A fitted model's guesses for possibly hypothetical materials:

GaSb₀.₉₃₇₅As₀.₀₆₂₅–CdTe₀.₁₈₇₅Se₀.₈₁₂₅ heterointerface, pseudomorphic on InAs(001) by ML-HSE06 + spin-orbit coupling (remark: this method failed a lab check) -> conduction band offset E_c(second layer) − E_c(first layer) -0.51 eV
R-3 Mo3Te4(01-12) on F-43m CuI(100), fit 4 by ML-r²SCAN+rVV10 with HSE06 band edges (remark: this method failed a lab check) -> E_c − E_F at the interface 2.09 eV
PdCoO₂/AlGaAs₂(110) interface by ML-r²SCAN -> interfacial energy σ -2.90 J m⁻²
W₂O₃(PO₄)₂ [P4₂/m], Mg_{P} by ML-r²SCAN+rVV10 with HSE06 band edges (remark: further charges may be stable) -> (-1/0) defect level above the top of the valence band 1.66 eV
K8NbPbAs5 [P-42m], neutral K vacancy, K-rich by ML-r²SCAN+rVV10 -> defect formation energy 1.58 eV
La₃Ni₄Te₄ [I4/mmm] by ML-r²SCAN -> bulk modulus 73 GPa
Pmc21 ScAlN2(100) [wurtzite (11-20)] on Pn-3m SiC2N4(110) by ML-r²SCAN+rVV10 (remark: this method failed a lab check) -> work of interfacial separation 0.82 J m⁻²
RbNaTeBr₆ [P312], (0001) facet by ML-r²SCAN+rVV10 -> surface energy 0.14 J m⁻²